{"compound": "Al4Ni2Rh", "space_group": "I41/amd, no. 141", "method": "ML-r²SCAN", "ρ(300 K) [μΩ cm]": 10.5}